crystal	method	remark	result
interface of β-Ga₁.₂₅Al₀.₇₅O₃ with β-Ga₁.₇₅In₀.₂₅O₃ on a (001) β-Al₀.₅Ga₁.₅O₃ substrate	an ML model of a dielectric-dependent hybrid + SOC	this method failed a lab check	barrier height for electrons going from β-Al₀.₇₅Ga₁.₂₅O₃ to β-In₀.₂₅Ga₁.₇₅O₃ -0.86 eV
interface of NaTaO₃ with Ba₀.₅Sr₀.₅Zr₀.₂₅Hf₀.₇₅O₃ on a (001) KTaO₃ substrate	an ML model of a dielectric-dependent hybrid + SOC	this method failed a lab check	barrier height for electrons going from NaTaO₃ to Ba₀.₅Sr₀.₅Zr₀.₂₅Hf₀.₇₅O₃ 1.54 eV
interface of Pb₀.₅Ba₀.₅ZrO₃ with BaSn₀.₅Hf₀.₅O₃ on a (001) SrTiO₃ substrate	an ML model of a dielectric-dependent hybrid + SOC	this method failed a lab check	barrier height for electrons going from Ba₀.₅Pb₀.₅ZrO₃ to BaHf₀.₅Sn₀.₅O₃ 1.77 eV
interface of PbTiO₃ with Na₀.₅K₀.₅SbO₃ on a (001) La₀.₅Bi₀.₅Al₀.₅Sc₀.₅O₃ substrate	an ML model of a dielectric-dependent hybrid + SOC	this method failed a lab check	barrier height for electrons going from PbTiO₃ to K₀.₅Na₀.₅SbO₃ -1.69 eV